Approximate values: calculated results with some random noise added.

Checked the approximate hybrid DFT (HSE06) binding energy (positive if they attract) (Fermi level at the conduction band's bottom) for C on N's site next to a vacancy of N in wurtzite AlN (P63mc) and got 0.2 eV.
The approximate r²SCAN+rVV10 with HSE06 band edges value of the valence offset (film less substrate) for F-43m AlAs(110) on P-43m Cu3TaSe4(110) is 0.3 eV.
Q: What is the approximate DFT (r2SCAN) segregation energy (from the interior of Si) for Bi in place of Ge or Si at the interface of Si0.5Ge0.5 on Si(110) (0.6×10¹⁴ per cm²) (remark: the alloy is an ordered stand-in)? A: about 0.0 eV.
Going by approximate hybrid DFT (HSE06), the binding energy (positive if they attract) (between neutral defects) for the O_i–Au_Si pair in Si-I should be about 0.82 eV.
In this work, the partition energy (inside Ge less inside Si) for Sn in place of Ge or Si at the interface of Ge on Si(001) (1.69×10¹⁴ per cm²) at the approximate hybrid DFT (HSE06) level is about -0.1 eV.
Result for diffusion of the Cl_O-Vac_O complex in corundum Al2O3 (R-3c, q=+1) (remark: At the highest saddle the closed shell isn't the lowest electronic state), approximate DFT (r2SCAN) level, upper bound on the migration barrier (in all three dimensions): about 5.1 eV.
For the Te-on-Sb substitutional defect at the interface of InAs on (001)-oriented GaSb (1.33×10¹⁴ per cm²), we find the approximate DFT (r2SCAN) energy relative to the main interface site (in place of Sb, in the third atomic layer of GaSb) to be 0.13 eV.
Method: approximate hybrid DFT (HSE06); property: binding energy (positive if they attract) (between neutral defects); structure: the P_Si–O_C pair in zinc-blende CSi; value: 1.4 eV.
Approximate DFT (r2SCAN) segregation energy (from the interior of Si) for an interstitial sodium impurity at the film-substrate interface of GaP on Si(001) (1.69×10¹⁴ per cm²): about 0.1 eV.
Here the lowest energy found relative to the nearest pair (charge -1, 4.52 Å apart) for the Se_Si–Au_Si pair in Si-I is given by approximate DFT (r2SCAN) as about 1.2 eV.
The top of the highest hop in which the guest moves obtained with approximate DFT (r2SCAN) for diffusion of the N_O-Vac_O complex in rock-salt MgO (Fm-3m, q=-1) is 5.39 eV.
We consider the interface of Si0.5Ge0.5 on Si(111) (remark: the alloy is an ordered stand-in), for which the approximate DFT (r2SCAN) valence band offset (Si0.5Ge0.5 less Si) is 0.23 eV.
The value we adopt for the approximate DFT (r2SCAN) transition level above valence band (-1/-2) of the Vac_B defect in cubic BN is about 2.27 eV.
Within the approximate r²SCAN+rVV10 with HSE06 band edges approximation, the valence offset (film less substrate) for Pnma Sb2S3(100) on I-42d CuGaTe2(103) takes the value about -1.4 eV.
Density functional theory with approximate r²SCAN (VASP, relaxed) puts the shift of the electron barrier for Sn in a void of the film (site 1, with 1 Ti and 8 Si as neighbours) at a contact of amorphous Ti0.50Si0.50 on Si, sample 1 at about -0.02 eV.
Approximate hybrid DFT (HSE06) puts the transition level below conduction band (-1/-3) for the Vac_Hf–F_O pair in zircon-type HfO4Si at 5.21 eV.
